These calculated values have been blurred a little, so none is exact

approximate HSE06 run on cubic gallium arsenide, S(As)–Hᵢ complex finished: transition level above valence band (+2/0) = 0.67 eV
approximate HSE06 run on rock salt magnesium oxide, Ga(Mg)–V(O) complex finished: binding energy (positive if they attract) (Ga_Mg(+1) + v_O(+2) → Ga_Mg–v_O(+3)) = -0.89 eV
approximate HSE06 run on ordered Hf₀.₅Zr₀.₅O₂ (Pc, no. 7), Sr(Hf)–Y(Zr) complex, an ordered alloy finished: transition level below conduction band (-1/-3) = 4.17 eV
approximate HSE06 run on 4H-SiC (P63mc), As on Si's site next to O on C's site finished: binding energy (positive if they attract) (As_Si(+1) + O_C(+1) → As_Si–O_C(+2)) = 0.28 eV
approximate r2SCAN run on Y3Al5O12 (Ia-3d), Au migration by the interstitial mechanism, garnet, charge -1 (remark: r2SCAN's barrier changed by +0.37 eV from the smaller supercell to the larger, so it may not be converged in the cell's size; In r2SCAN a form with the displaced host atom further from the guest, or the host further rearranged, lies up to 0.9 eV below the lowest compact form) finished: migration barrier (in all three dimensions) = 1.14 eV
approximate r2SCAN run on TiN (Fm-3m), W migration by the vacancy mechanism, rock-salt, on Ti's site, paired with a vacancy of Ti finished: migration barrier (in all three dimensions) = 4.23 eV
approximate HSE06 run on α-quartz silica, Ga(Si)–Zr(Si) complex finished: binding energy (positive if they attract) (between neutral defects) = 0.24 eV
approximate r2SCAN run on indium(III) oxide (Ia3̄, no. 206), interstitial Au diffusion, bixbyite, +1 charge state finished: migration barrier (in all three dimensions) = 1.33 eV
approximate r2SCAN run on zinc sulphide (F4̄3m, no. 216), interstitial Pd diffusion, zinc-blende, neutral finished: migration barrier (in all three dimensions) = 0.45 eV
approximate HSE06 run on α-aluminum oxide (R3̄c, no. 167), Mg(Al)–Y(Al) complex finished: transition level above valence band (+1/0) = 0.41 eV
approximate HSE06 run on zircon-type hafnium silicate, Si(Hf)–Ti(Hf) complex finished: binding energy (positive if they attract) (Si_Hf(0) + Ti_Hf(0) → Si_Hf–Ti_Hf(0)) = 0.55 eV
approximate HSE06 run on baddeleyite-type hafnia, Hᵢ–Nᵢ complex (remark: H_i–N_i(-2) can rearrange into a lower defect; the host may rearrange around H_i–N_i(-2); H_i–N_i can rearrange into a lower defect) finished: transition level above valence band (0/-2) = 3.12 eV
approximate r2SCAN run on aluminum arsenide (F4̄3m, no. 216), interstitial Sb diffusion, zinc-blende, +1 charge state finished: migration barrier (in all three dimensions) = 0.93 eV
approximate HSE06 run on 2H-WSe2 (P63/mmc), Nb on W's site next to P on Se's site finished: transition level above valence band (-1/-2) = 0.41 eV
approximate HSE06 run on wurtzite GaN (P63mc), vacancy of Ga next to a vacancy of N (remark: a lower state of v_Ga–v_N(+2) may be missing) finished: transition level above valence band (+3/+2) = -0.11 eV
approximate HSE06 run on wurtzite zinc oxide (P6₃mc, no. 186), N(O)–N(O) complex finished: binding energy (positive if they attract) (N_O(-1) + N_O(-1) → N_O–N_O(-2)) = -0.14 eV
approximate HSE06 run on IGZO (P2/m, no. 10), Al(Ga)–Mg(Zn) complex, an ordered alloy finished: binding energy (positive if they attract) (between neutral defects) = 0.06 eV
approximate HSE06 run on rutile titanium dioxide, Al(Ti)–Hᵢ complex (remark: sensitive to the host's soft mode) finished: binding energy (positive if they attract) (Al_Ti(-1) + H_i(+1) → Al_Ti–H_i(0)) = -0.17 eV
approximate HSE06 run on Si2N2O (Cmc21), N on O's site next to a vacancy of O finished: binding energy (positive if they attract) (N_O(-1) + v_O(-1) → N_O–v_O(-2)) = -0.67 eV
approximate HSE06 run on diamond cubic silicon, Au(Si)–In(Si) complex finished: transition level above valence band (-1/-2) = 0.94 eV
approximate HSE06 run on beta-Ga2O3 (C2/m), Sn on Ga's site next to interstitial O (remark: Sn_Ga–O_i(+1) is lower with its parts further apart) finished: transition level above valence band (+2/+1) = 0.94 eV
approximate r2SCAN run on tantalum carbide (Fm3̄m, no. 225), V(Ta)-mediated Ge(Ta) diffusion, rock-salt (remark: The lowest form has the vacancy as far from the guest as the definition allows, so they may repel, and be kept together only by the definition) finished: migration barrier (in all three dimensions) = 4.25 eV
approximate HSE06 run on beryllium oxide (P6₃mc, no. 186), interstitial Br diffusion, wurtzite, -1 charge state finished: migration barrier (in all three dimensions) = 2.23 eV
approximate HSE06 run on zinc blende indium phosphide (F4̄3m, no. 216), O(P)–V(P) complex (remark: the host may rearrange around O_P–v_P(+2)) finished: binding energy (positive if they attract) (O_P(+1) + v_P(+1) → O_P–v_P(+2)) = 0.22 eV
approximate HSE06 run on carbon (Fd3̄m, no. 227), V(C)-mediated Ga(C) diffusion, diamond-cubic, -2 charge state, unpaired electrons: 1 (remark: r2SCAN's barrier changed by -0.39 eV from the smaller supercell to the larger, so it may not be converged in the cell's size) finished: migration barrier (in all three dimensions) = 8.51 eV
approximate r2SCAN run on CaF2 (Fm-3m), Br migration by the interstitial mechanism, fluorite-type, charge +1 finished: migration barrier (in all three dimensions) = 0.97 eV
approximate HSE06 run on cuprite (copper(I) oxide), Cl(O)–Zn(Cu) complex (remark: the host may rearrange around Cl_O–Zn_Cu(-2); the host may rearrange around Cl_O(-1)) finished: binding energy (positive if they attract) (Cl_O(-1) + Zn_Cu(-1) → Cl_O–Zn_Cu(-2)) = 1.06 eV
approximate HSE06 run on 2H-WS2 (P63/mmc), Nb on W's site next to O on S's site finished: binding energy (positive if they attract) (between neutral defects) = 0.03 eV
approximate r2SCAN run on zinc selenide (F4̄3m, no. 216), interstitial Ga diffusion, zinc-blende, +1 charge state finished: migration barrier (in all three dimensions) = 0.41 eV
approximate r2SCAN run on ZrO2 (P21/c), Ag migration by the interstitial mechanism, monoclinic, charge +1 finished: migration barrier (in all three dimensions) = 2.54 eV
approximate HSE06 run on hexagonal boron nitride, V(B)–Hᵢ complex (remark: v_B can rearrange into a lower defect) finished: binding energy (positive if they attract) (between neutral defects) = 5.82 eV
approximate HSE06 run on beta-silicon nitride, Mg(Si)–Ti(Si) complex finished: transition level above valence band (0/-1) = 1.02 eV